Rough figures, taken from calculations and perturbed at random.

Our approximate r2SCAN+rVV10 estimate of the work of separation (WoS) for a cubic CdS(110)/rhombohedral KPrS₂(10-14) stack is 0.5 J/m².
For the migration barrier along [0 0 1] of migration of the zirconium interstitial in polar orthorhombic HfO₂ (net charge +4) (remark: r2SCAN's barrier changed by +0.48 eV from the smaller supercell to the larger, so it may not be converged in the cell's size), approximate DFT-HSE06 yields about 2.8 eV.
The approximate DFT-HSE06 metastable (+/0) charge transition level above the VBM for F on O's site next to Sb on Ge's site in rutile GeO2 (P42/mnm) is about 3.1 eV.
With approximate DFT-r2SCAN, the shift in band alignment of Si₀.₅Ge₀.₅ with respect to silicon for C in place of Ge or Si at the interface of Si0.5Ge0.5 on Si(110) (0.6×10¹⁴ per cm²) (remark: the alloy is an ordered stand-in) is about 0.01 eV.
Method: approximate r2SCAN+rVV10 with HSE06 band edges; property: barrier height Φ_Bn; structure: the hexagonal SrAg₅(0001)/trigonal GeO₂(10-10) interface (remark: this method failed a lab check: a barrier's change between two metals on one substrate); value: 2.21 eV.
The approximate DFT-r2SCAN data give the solute–vacancy binding energy E_b (E_b > 0 for attraction) for diffusion of the Mo_Ni-v_Ni complex in Ni as 0.0 eV.
In this work, the activation barrier for migration along the (0 1 0) plane (upper bound) for Sn migration by the vacancy mechanism in HfO2 (Pca21, polar orthorhombic, on Hf's site, paired with a vacancy of Hf, charge -4) (remark: The r2SCAN search in the smaller supercell gave a path whose top lies 0.5 eV above this path's highest saddle in that same cell; The r2SCAN search in 96 sites also met a path whose top is at only about 2.2 eV) at the approximate DFT-r2SCAN level is about 2.50 eV.
Density functional theory with approximate DFT-r2SCAN puts the 3D migration barrier for migration of the cobalt interstitial in diamond-cubic C (net charge 0, unpaired electrons: 1) at about 0.2 eV.
According to approximate DFT-HSE06, the pairing energy (positive if bound) for (La_Zr-N_O)⁶⁺ from La_Zr⁺ + N_O⁵⁺ for the (N_O–La_Zr) defect complex in ordered Hf₀.₅Zr₀.₅O₂ (Pc, compositionally ordered alloy) (remark: the host may rearrange around La_Zr–N_O(+6); La_Zr–N_O(+6) may not be converged; the host may rearrange around La_Zr(+1); the host may rearrange around N_O(+5); N_O(+5) may not be converged) equals 1.57 eV.
The predicted valence band offset of β-Al₁.₂₅Ga₀.₇₅O₃ with respect to β-AlGaO₃ for the β-Al₁.₂₅Ga₀.₇₅O₃–β-AlGaO₃ heterointerface grown on β-Al₀.₇₅Ga₁.₂₅O₃(−201) (remark: this method failed a lab check: barrier for holes), using approximate dielectric-dependent hybrid + spin-orbit coupling, is about 0.0 eV.
Checked the approximate DFT-r2SCAN pairing energy (positive if bound) for (Ga_Si-Ti_Si)⁻ from Ga_Si⁻ + Ti_Si⁰ for the (Ti_Si–Ga_Si) defect complex in 4H-SiC (P6₃mc) and got about 0.3 eV.
What does approximate r2SCAN with HSE06 band edges give for the barrier height Φ_Bn of the Y₃Au₂/BAs(001) metal-semiconductor junction (remark: this method failed its lab check)? 1.12 eV.
Approximate DFT-r2SCAN predicts the pairing energy (positive if bound) for (P_N-v_N)³⁺ from P_N⁰ + v_N³⁺ for the (v_N–P_N) defect complex in GaN to be 0.04 eV.
With exchange and correlation described by approximate r2SCAN+rVV10, the interfacial cleavage energy for Pd(111) on Ti-ended Ti2AlN(0001) (211 MAX structure) (remark: this method failed its lab check) is about 6.2 J/m².
Density functional theory with approximate DFT-r2SCAN puts the relative energy of an interstitial in the bulk of GaAs (main interface site as zero) for Cu as an interstitial at the interface of GaAs on Ge(110) (1.46×10¹⁴ per cm²) (remark: another sort of site lies lower) at 0.23 eV.
The predicted E_m in the (0 0 1) plane for migration of the helium interstitial in bulk 2H-WS₂ (net charge 0), using approximate DFT-HSE06, is about 0.87 eV.
The short answer is that the approximate r2SCAN+rVV10 with HSE06 band edges barrier height Φ_Bp for the tetragonal Sn(110)/monoclinic Ag₂ZnSiS₄(010) interface (remark: this method failed a lab check: a barrier's change between two metals on one substrate) is about 1.0 eV.
The short answer is that the approximate DFT-HSE06 metastable donor ionization energy (+/0) for the (Si_C–Mg_Si) defect complex in 4H-SiC is 1.9 eV.
